A fitted model's guesses for materials that may not exist.

LaVSe4 in P-1 by ML-r2SCAN + spin-orbit coupling -> valence spin splitting coefficient α 0.000 eV Å
FrMn$_2$P$_6$O$_{18}$ in C2/m by ML-r2SCAN+U -> Poisson ratio 0.22